Estimates, from a fitted model

# ML-estimated highest phonon frequency [cm⁻¹]; ML-estimated total thermal conductivity [W m⁻¹ K⁻¹]
K2P3O8, 1244 1.81
Ni2PHO5, 2490 4.52
ZnTmB5O10, 1304 5.9
Ge2Cl2S, 366 1.01
Tl3Sb2F9 (Pnma, No. 62), 495 0.66
MnSr2TeO6, 732 2.76
Ir2Fe4O9, 690 8.8
Y5As3, 225 3.29